Estimated by a model fitted to DFT

formula, theory, remark, interface separation energy [J/m^2]
BiOBr(001) (P4/nmm)/LiF(100) (Fm-3m) stack, ML-predicted r2SCAN+rVV10, -, 0.2
P4/mmm PdHg(101) on Fm-3m NbN(100), ML-predicted r2SCAN+rVV10, -, 1.7
TaGe2(10-10) (P6_222)/Pd2B(110) (Pnnm) stack, ML-predicted r2SCAN+rVV10, -, 3
YScO3(110) (Pnma)/MgB9N(0001) (R-3m) stack, ML-predicted r2SCAN+rVV10, -, 2.1
HoN(100) (Fm-3m)/Rb2CaH4(001) (I4/mmm) stack, ML-predicted r2SCAN+rVV10, -, 0.4
LaRh2(111) (Fd-3m)/CoSi(111) (P2_13) stack, ML-predicted r2SCAN+rVV10, -, 3.5
ZrTe2(0001) (P-3m1)/ZnWO4(010) (P2/c) stack, ML-predicted r2SCAN+rVV10, this method failed a lab check: work of separation, 0.3
Fm-3m Pt(111) on Pm-3m HoHg(100), ML-predicted r2SCAN+rVV10, -, 5